Estimated by a model fitted to DFT

Nb(110) covered by SrRuO₃(010); surrogate r2SCAN+rVV10; work of separation per unit area: 5.4 J m⁻²
NdMg₂(110) covered by LuPd(100); surrogate r2SCAN+rVV10; work of separation per unit area: 2.46 J m⁻²